Neural-network predictions for materials that may not exist (not calculations).

| crystal | symmetry | theory | remark | result |
|---|---|---|---|---|
| RuP2(010) on GeSb2Te4(0001) | - | ML-r²SCAN+rVV10 | this method failed a lab check | interfacial work of separation 0.50 J m⁻² |
| BaHfxGe1−xO3 (x = 0.5)–LaScO3 heterointerface on a (001) PbSn0.75Ti0.25O3 substrate | - | an ML model of a dielectric-dependent hybrid + SOC | this method failed a lab check | band offset CBM(LaScO3) − CBM(BaHf0.5Ge0.5O3) 0.13 eV |
| Dy3CoBiS7 | P63 | ML-r²SCAN | - | effective mass of holes 2.51 m0 |
| a-Ti0.38As0.11Sb0.1Te0.41 | - | ML-r²SCAN+rVV10 | a learned potential made the glass | material density 5.37 g/cm^3 |